Output of a DFT surrogate (not simulated directly)

ML-r2SCAN+rVV10 gives melt-quenched amorphous As4Se96 (remark: a learned potential made the glass) a mass density of 4.2 g/cm^3. an ML model of a learned potential predicts that melt-quenched amorphous (Y2O3)0.639(SiO2)0.361 has a mass density of 4.6 g/cm^3. ML-r²SCAN predicts that Mg5MnSe6 [C2/m] (at 300 K) has an isotopically pure κph of 5 W/m-K. ML-r2SCAN with hybrid band edges predicts that amorphous Lu0.7Ti0.3O1.65 on GaN (remark: a learned potential made the glass; this method failed a lab check) has a ΔEc (Lu0.7Ti0.3O1.65 relative to GaN) of 1.3 eV.